Machine-learning estimates for materials that may not exist:

| crystal | space group | theory | predicted direct band gap [eV] |
|---|---|---|---|
| monoclinic C7H8VN4O5S | #4 | ML-r²SCAN+rVV10 | 1.58 |
| tetragonal Al4TiC4 | #87 | ML-r2SCAN meta-GGA | 0.77 |
| hexagonal HgMg2As2 | #186 | ML-HSE06 hybrid DFT | 0.48 |
| tetragonal Cd4Mg2Te3Se3 | #136 | ML-GW (G0W0 from r²SCAN) | 2.31 |
| La2B2I5Br5 | I4/mmm | ML-HSE06 hybrid DFT | 3.06 |
| monoclinic Ni3Mn4O10 | #14 | ML-HSE06 hybrid DFT | 2.17 |
| triclinic SrW2O11Se2 | #2 | ML-r²SCAN+rVV10 | 3.22 |
| ZnLaNb2O3N3 | P1 | ML-HSE06 hybrid DFT | 2.75 |
| Ni2P2Te3S3 | P1 | ML-r²SCAN+rVV10 | 0.80 |
| hexagonal MnK6Se4 | #186 | ML-HSE06 hybrid DFT | 2.50 |
| rhombohedral Cu3LiO2 | #161 | ML-r2SCAN meta-GGA | 1.28 |
| trigonal Mo2VFrO8 | #164 | ML-HSE06 hybrid DFT | 2.84 |
| monoclinic InCaF5 | #15 | ML-r2SCAN meta-GGA | 5.85 |
| monoclinic PaTl2I3 | #12 | ML-r²SCAN+rVV10 | 0.38 |
| trigonal ThLiCsCl6 | #163 | ML-r²SCAN+rVV10 | 5.47 |
| triclinic ThAgBa2Cl8 | #2 | ML-r²SCAN+rVV10 | 1.95 |
| monoclinic Fe2SeO10Te2 | #15 | ML-r²SCAN+rVV10 | 2.16 |
| rhombohedral NbInF3 | #148 | ML-HSE06 hybrid DFT | 1.56 |
| rhombohedral ScS2H | #166 | ML-r2SCAN meta-GGA | 2.28 |
| monoclinic InPO4 | #14 | ML-HSEsol | 5.00 |
| rhombohedral VNa3Te2O10 | #160 | ML-r2SCAN meta-GGA | 2.37 |
| orthorhombic Mg3SnIn2 | #36 | ML-r²SCAN+rVV10 | 0.42 |
| tetragonal Al2RbAsSe2 | #115 | ML-HSE06 hybrid DFT | 2.45 |
| triclinic In5F7 | #2 | ML-r2SCAN meta-GGA | 1.58 |
| trigonal YLiC2S6 | #163 | ML-HSE06 hybrid DFT | 3.27 |
| monoclinic LaOHBr2 | #11 | ML-r²SCAN+U | 4.33 |
| Cu4GeO4 | Cmcm | ML-r²SCAN+U | 1.05 |
| cubic K2SCl6 | #225 | ML-r²SCAN+rVV10 | 2.43 |
| orthorhombic PbLi2O2 | #63 | ML-HSEsol | 3.09 |
| tetragonal AgCs2Cl7 | #139 | ML-r²SCAN+rVV10 | 1.03 |
| orthorhombic BiLiO2 | #43 | ML-HSE06 hybrid DFT | 2.15 |
| rhombohedral Li8As2Te | #166 | ML-HSE06 hybrid DFT | 2.59 |